Surrogate-model predictions

{"compound": "Pm-3m HoRh(110) on Pbcn FeAl3Si2(001)", "method": "ML-predicted r²SCAN+rVV10", "work of separation [J/m²]": 3.1}
{"compound": "R-3m PdCoO2(01-12) on P6/mmm YGa2(10-11)", "method": "ML-predicted r²SCAN+rVV10", "work of separation [J/m²]": 2.25}
{"compound": "cubic CaF₂(111)/orthorhombic ScAlN₂(010) [wurtzite (10-10)]", "method": "ML-predicted r²SCAN+rVV10", "work of separation [J/m²]": 1.11}
{"compound": "monoclinic HfTe₃(001)/cubic TaN(100)", "method": "ML-predicted r²SCAN+rVV10", "work of separation [J/m²]": 1.22}
{"compound": "tetragonal CoPt(001)/rhombohedral InSe(0001)", "method": "ML-predicted r²SCAN+rVV10", "remark": "this method failed a lab check: work of separation", "work of separation [J/m²]": 1.33}
{"compound": "hexagonal PdTe(0001)/fcc Co(111)", "method": "ML-predicted r²SCAN+rVV10", "work of separation [J/m²]": 2.33}
{"compound": "cubic Fe(100)/trirutile MgTa₂O₆(100)", "method": "ML-predicted r²SCAN+rVV10", "remark": "this method failed a lab check: work of separation", "work of separation [J/m²]": 1.29}
{"compound": "monoclinic ZrTe₃(101̄)/rock-salt HgPo(110)", "method": "ML-predicted r²SCAN+rVV10", "work of separation [J/m²]": 0.71}
{"compound": "Al₃Sc(111)–Na₂O(111) interface", "method": "ML-predicted r²SCAN+rVV10", "remark": "this method failed a lab check: a work of adhesion's change between two substrates", "work of separation [J/m²]": 0.45}
{"compound": "orthorhombic RuB₂(001)/oP₁₀-CrB₄(101)", "method": "ML-predicted r²SCAN+rVV10", "work of separation [J/m²]": 3.16}
{"compound": "orthorhombic Ru₂Si(010)/cubic Rb₂S(110)", "method": "ML-predicted r²SCAN+rVV10", "remark": "this method failed a lab check: work of separation", "work of separation [J/m²]": 1.21}
{"compound": "oP₁₀-CrB₄(101)/cubic ZrC(100)", "method": "ML-predicted r²SCAN+rVV10", "work of separation [J/m²]": 3.18}
{"compound": "hexagonal NiSb(101̄1)/cubic AlSb(100)", "method": "ML-predicted r²SCAN+rVV10", "remark": "this method failed a lab check: work of separation", "work of separation [J/m²]": 2}
{"compound": "tetragonal Ti₅Se₄(110)/hexagonal TaS₂(0001)", "method": "ML-predicted r²SCAN+rVV10", "work of separation [J/m²]": 1.15}
{"compound": "Pnma Cr3C2(001) on I-42d CdSnAs2(100)", "method": "ML-predicted r²SCAN+rVV10", "remark": "this method failed a lab check: work of separation", "work of separation [J/m²]": 2.3}
{"compound": "β-MoTe₂(001)/tetragonal BaO₂(110)", "method": "ML-predicted r²SCAN+rVV10", "remark": "this method failed a lab check: work of separation", "work of separation [J/m²]": 0.38}
{"compound": "hexagonal Mo₂GaC(101̄2)/cubic HfN(100)", "method": "ML-predicted r²SCAN+rVV10", "work of separation [J/m²]": 2.69}
{"compound": "α-Al(100)/orthorhombic YSi(111)", "method": "ML-predicted r²SCAN+rVV10", "work of separation [J/m²]": 1.9}
{"compound": "tetragonal ZrH₂(112)/orthorhombic TiSi(210)", "method": "ML-predicted r²SCAN+rVV10", "work of separation [J/m²]": 2.4}
{"compound": "orthorhombic TaNi₃(001)/hexagonal WC(112̄0)", "method": "ML-predicted r²SCAN+rVV10", "work of separation [J/m²]": 4.71}
{"compound": "hexagonal Tc(0001)/rhombohedral LaSb₅O₁₂(101̄4)", "method": "ML-predicted r²SCAN+rVV10", "remark": "this method failed a lab check: work of separation", "work of separation [J/m²]": 2.24}
{"compound": "1T-PdTe₂(0001)/cubic ScAl₃(100)", "method": "ML-predicted r²SCAN+rVV10", "work of separation [J/m²]": 1.54}
{"compound": "L21 Co₂FeSi(110)/cubic MgAl₂O₄(110)", "method": "ML-predicted r²SCAN+rVV10", "remark": "this method failed a lab check: work of separation", "work of separation [J/m²]": 1.67}
{"compound": "B2 VTc(110)/cubic LaNi₂(100)", "method": "ML-predicted r²SCAN+rVV10", "work of separation [J/m²]": 3.62}